Estimated by a model fitted to DFT

1. Pd(111)/YZn(110) stack: ML-estimated r2SCAN+rVV10 interfacial work of separation 4.25 J/m^2
2. NbAs(101)/VB2(10-11) stack: ML-estimated r2SCAN+rVV10 interfacial work of separation 2.5 J/m^2
3. InSiTe3(0001)/SrMg2N2(0001) stack: ML-estimated r2SCAN+rVV10 interfacial work of separation 0.62 J/m^2
4. Cmcm SrSn(001) on P4/mmm FePt(101): ML-estimated r2SCAN+rVV10 interfacial work of separation 2 J/m^2
5. NiSb2(010)/InTe(111) stack: ML-estimated r2SCAN+rVV10 interfacial work of separation 0.94 J/m^2
6. YNi2(100)/In(001) stack: ML-estimated r2SCAN+rVV10 interfacial work of separation 2.48 J/m^2
7. Ta3Al2C(110)/Zr5Te6(11-20) stack: ML-estimated r2SCAN+rVV10 interfacial work of separation 2.51 J/m^2
8. Nb2GaC(0001)/HgPo(110) stack: ML-estimated r2SCAN+rVV10 interfacial work of separation 2.95 J/m^2
9. ZrC(100)/LaH2(110) stack: ML-estimated r2SCAN+rVV10 interfacial work of separation 1.32 J/m^2
10. InGaP2(100) [zincblende (110)]/BaZrN2(001) stack: ML-estimated r2SCAN+rVV10 interfacial work of separation 0.65 J/m^2
11. SrS(100)/Ba2ZnAs2(010) stack: ML-estimated r2SCAN+rVV10 interfacial work of separation 0.44 J/m^2
12. Ru(10-10)/Ac2O3(0001) stack: ML-estimated r2SCAN+rVV10 (remark: this method failed a lab check: work of separation) interfacial work of separation 1.98 J/m^2
13. interface between CuZn(110) and Sr-terminated orthorhombic perovskite-structured SrZrO3(010): ML-estimated r2SCAN+rVV10 (remark: this method failed a lab check: a work of adhesion's change between two substrates) interfacial work of separation 0.98 J/m^2
14. SrPd2(111)/Mg(0001) stack: ML-estimated r2SCAN+rVV10 interfacial work of separation 1.67 J/m^2
15. interface between Pb(001) and orthorhombic perovskite-structured CaTiO3(001): ML-estimated r2SCAN+rVV10 (remark: this method failed a lab check: a work of adhesion's change between two substrates) interfacial work of separation 0.4 J/m^2
16. Ba2BiSbO6(01-12)/ZnIn2Te4(100) stack: ML-estimated r2SCAN+rVV10 interfacial work of separation 0.45 J/m^2
17. Si2CN4(100)/SrCl2(111) stack: ML-estimated r2SCAN+rVV10 interfacial work of separation 0.56 J/m^2
18. V3B2(110)/Ge3N4(10-10) stack: ML-estimated r2SCAN+rVV10 (remark: this method failed a lab check: work of separation) interfacial work of separation 5.07 J/m^2
19. PaAs2(001)/AlSb(100) stack: ML-estimated r2SCAN+rVV10 (remark: this method failed a lab check: work of separation) interfacial work of separation 0.81 J/m^2
20. ThNi2(0001)/Cu2GeTe3(121) stack: ML-estimated r2SCAN+rVV10 interfacial work of separation 2.76 J/m^2
21. interface between Y(0001) and rock salt-structured HfC(110): ML-estimated r2SCAN+rVV10 (remark: this method has passed no lab check, and failed one on pairs that react) interfacial work of separation 4.22 J/m^2
22. Th(100)/BeS(100) stack: ML-estimated r2SCAN+rVV10 (remark: this method failed a lab check: work of separation) interfacial work of separation 1.79 J/m^2
23. Sr2TiO4(110)/AgTcO4(101) stack: ML-estimated r2SCAN+rVV10 interfacial work of separation 1.13 J/m^2
24. NdS(100)/Ba2Nb5O9(001) stack: ML-estimated r2SCAN+rVV10 interfacial work of separation 1.98 J/m^2